Rough figures, taken from calculations and perturbed at random

Q: What does approximate HSE06 give for a Ga–F defect pair (Ga_In–F_i) in bixbyite In2O3 (remark: Ga_In–F_i(+1) can rearrange into a lower defect; Ga_In–F_i(+1) is lower with its parts further apart; Ga_In–F_i can rearrange into a lower defect; F_i(+1) can rearrange into a lower defect; F_i can rearrange into a lower defect)?
A: The pairing energy for Ga_In^{0} + F_i^{+} ⇌ (Ga_In-F_i)^{+} (energy released on pairing) is 0.01 eV.

Task: estimate the approximate HSE06 result for an Al–B defect pair (Al_Ga–B_Ga) in GaN.
Answer: pairing energy for Al_Ga^{0} + B_Ga^{+} ⇌ (Al_Ga-B_Ga)^{+} (energy released on pairing) 0.7 eV

Task: estimate the approximate HSE06 result for an As–vacancy defect pair (As_Te–V_Cd) in CdTe (remark: As_Te–v_Cd can rearrange into a lower defect).
Answer: pairing energy for As_Te^{-} + V_Cd^{-} ⇌ (As_Te-V_Cd)^{2-} (energy released on pairing) 0.17 eV

Q: What does approximate HSE06 give for an Al–Y defect pair (Al_Hf–Y_Hf) in ferroelectric orthorhombic HfO2 (remark: the host may rearrange around Al_Hf–Y_Hf(+2); the host may rearrange around Al_Hf(+1); the host may rearrange around Y_Hf(+1))?
A: The pairing energy for Al_Hf^{+} + Y_Hf^{+} ⇌ (Al_Hf-Y_Hf)^{2+} (energy released on pairing) is 1.55 eV.

Task: estimate the approximate HSE06 result for a Fe–N defect pair (Fe_Ga–N_O) in β-Ga2O3.
Answer: pairing energy for Fe_Ga^{0} + N_O^{+} ⇌ (Fe_Ga-N_O)^{+} (energy released on pairing) -0.07 eV

Q: What does approximate HSE06 give for an O–vacancy defect pair (O_F–V_Ca) in CaF2 in Fm-3m, No. 225 (remark: the host may rearrange around O_F–v_Ca(-1); O_F–v_Ca can rearrange into a lower defect; the host may rearrange around O_F(+1))?
A: The pairing energy for O_F^{+} + V_Ca^{2-} ⇌ (O_F-V_Ca)^{-} (energy released on pairing) is 1.96 eV.

Task: estimate the approximate HSE06 result for Si on As's site next to Si on As's site in zinc-blende GaAs in F-43m.
Answer: pairing energy for Si_As^{-} + Si_As^{-} + h⁺ ⇌ (Si_As-Si_As)^{-} (energy released on pairing) -0.29 eV

Q: What does approximate HSE06 give for a P–Sn defect pair (P_Si–Sn_Si) in alpha-quartz SiO2 in P3221, No. 154 (remark: the host may rearrange around P_Si–Sn_Si(-1))?
A: The pairing energy for P_Si^{-} + Sn_Si^{0} ⇌ (P_Si-Sn_Si)^{-} (energy released on pairing) is 2.52 eV.

Q: What does approximate HSE06 give for an O–O defect pair (O_Se–O_Se) in 2H-WSe2 in P63/mmc, No. 194?
A: The pairing energy for neutral defects (energy released on pairing) is 0.01 eV.

Task: estimate the approximate HSE06 result for an Al–vacancy defect pair (Al_Zn–V_Se) in ZnSe.
Answer: pairing energy for Fermi energy at mid-gap (energy released on pairing) -0.55 eV

Q: What does approximate HSE06 give for a H–N defect pair (H_i–N_i) in AlN?
A: The pairing energy for Fermi energy at mid-gap (energy released on pairing) is 2.36 eV.

Q: What does approximate HSE06 give for O on C's site next to O on C's site in 3C-SiC in F-43m?
A: The pairing energy for Fermi energy at the valence band edge (energy released on pairing) is -1.61 eV.